Crystal	Symmetry	System	Functional	Remark	Result
Rb₄ScTaZnS₇	Cmcm	temperature: 300	ML-r²SCAN+rVV10	-	isotopically pure average lattice thermal conductivity at 300 K (r2SCAN, BTE) 0.9 W m-1 K-1
WO₂F₂	R3̄m	-	ML-HSE06+D3	-	formation energy from the elements -2.4 eV/atom
fcc Pb(100)/cubic GeTe(100) stack	-	-	ML-r²SCAN+rVV10	this method failed a lab check	work of separation per unit area 0.6 J m-2
LiIrCO3	P21/c	Li vacancy	ML-r²SCAN with HSE06 band edges	further charges may be stable	E(-1/0) - E_VBM 0.5 eV
Te18H9PrO3	C2/c	-	ML-r²SCAN+rVV10	-	formation energy from the elements -0.5 eV/atom
a-Zr₀.₆₂Al₀.₂₂Ca₀.₁₆O₁.₀₅₃N₀.₄₅₁	-	-	ML-r²SCAN with HSE06's shift	a learned potential made the glass; this method failed a lab check	estimated optical gap E_opt from Tauc extrapolation 3.6 eV
ordered Mg₀.₈₇₅Zn₀.₁₂₅Ni₂O₄	I4̄2m	-	ML-r²SCAN+U	-	me* 1.7 m0
(101) Co₂RuGa surface	P4/mmm	-	ML-DFT (r2SCAN)	-	surface energy σ 2.1 J m-2
Li₃La₃TeSe₈	R3̄m	neutral Va_Se defect, μ_Se at the Se-rich limit	ML-DFT (r2SCAN)	-	E_f 1.4 eV
crystalline Tc on ZrO₂	-	-	ML-DFT (r2SCAN)	a learned potential made the glass	unrelaxed work of separation 2.4 J m-2
Al₀.₄₃₇₅Ga₀.₅₆₂₅As₀.₉₃₇₅Sb₀.₀₆₂₅/GaAs₀.₆₂₅P₀.₃₇₅ interface, strained to GaAs (001)	-	-	ML-HSE06+SOC	this method failed a lab check	conduction band offset (GaAs₀.₆₂₅P₀.₃₇₅ relative to Al₀.₄₃₇₅Ga₀.₅₆₂₅As₀.₉₃₇₅Sb₀.₀₆₂₅) -0.1 eV
(112) Ca₂AuIn₅ surface	Cmcm	-	ML-DFT (r2SCAN)	-	surface energy σ 0.6 J m-2
Ti(0001) on top of Mo₂C(110) (ζ-Fe2N type)	-	-	ML-r²SCAN+rVV10	this method failed a lab check	interface separation energy 5.2 J m-2
RbMnYTe₃	Cmcm	-	ML-hybrid DFT (HSE06)	-	estimated band gap 2.3 eV
Er3Si5 on AlGaN2(10-10)	-	-	ML-DFT (r2SCAN)	-	specific interface energy γi 0.2 J m-2
cubic Si(100) covered by β-TeO₃(011̄2)	-	-	ML-r²SCAN+rVV10 with HSE06 band edges	-	valence band offset (TeO₃ relative to Si) -2.7 eV
Ti3HfP2	C2/c	-	ML-DFT (r2SCAN)	-	intrinsic resistivity at 300 K 58 micro-ohm cm
CsGa(NH₂)₄	P4/n	-	ML-r²SCAN+rVV10	without LO-TO splitting	maximum zone-center phonon frequency (no LO-TO splitting) 3655 cm⁻¹
Cu₂ZnIn	P4/mmm	-	ML-DFT (r2SCAN)	-	estimated band gap 0.0 eV
NbZn₃/diamond(110) interface	-	-	ML-r²SCAN with HSE06 band edges	this method failed a lab check	Ec − EF at the interface 4.2 eV
tetragonal SnO₂(100)/tetragonal Ba₂ZnN₂(101) stack	-	-	ML-r²SCAN+rVV10	this method failed a lab check	work of separation per unit area 0.9 J m-2
Sr₃SbO₄(BO₃)	Pna2₁	-	ML-DD-r²SCANH with spin-orbit coupling	-	estimated band gap 6.4 eV
fcc Au(111)/cubic BAs(111)B stack, lattice match 2	-	-	ML-r²SCAN+rVV10	this method failed a lab check	work of separation per unit area 1.8 J m-2
Au2O3	Fdd2	interstitial H	ML-hybrid DFT (HSE06)	further charges may be stable	E(0/+1) - E_VBM 1.9 eV